Ga₄MgPtY₂ [Amm2, orthorhombic] was studied in ML-r²SCAN, where its mean interband ε″ (800–2500 nm) equals 30.4.

K3Mg2SbTe6 [C2/m] was studied in ML-r²SCAN shifted to the HSE06 gap, where its birefringence at 589 nm equals 0.52.

Within ML-r²SCAN, InAg₂FeBa [I4̄m2, tetragonal] is found to have a 66 component of the elastic stiffness tensor in Voigt notation of 15.5 GPa.

Within ML-r²SCAN+U, NiMg₃O₄ [I4/mmm, tetragonal] is found to have a splitting between the lowest CB and the next like-spin CB of 0.10 eV.